Rough figures, taken from calculations and perturbed at random

Task: estimate the approximate HSE06 result for Ge migration by the vacancy mechanism in AlN (P63mc) (wurtzite, on Al's site, paired with a vacancy of Al, charge -2).
Answer: migration barrier (within the (0 0 1) plane) 2.43 eV

Q: What does approximate HSE06 give for the nearest-neighbour configuration of a vacancy on the O sublattice and substitutional La on the Hf site in HfZrO4 (Pc) (an ordered alloy)?
A: The transition level below conduction band (+1/0) is 1.45 eV.

Task: estimate the approximate HSE06 result for the S_O-H_i complex in monoclinic HfO2 (remark: S_O–H_i(+7) is lower with its parts further apart; S_O–H_i(+7) may not be converged; the host may rearrange around S_O(+6); S_O(+6) may not be converged; a level of S_O–H_i may be missing).
Answer: stabilization energy of the pair in S_O(+6) + H_i(+1) → S_O–H_i(+7) -1.17 eV

Task: estimate the approximate r2SCAN result for Si(i) with charge 0 in zinc-blende ZnSe.
Answer: rate-limiting migration barrier (in all three dimensions) 0.79 eV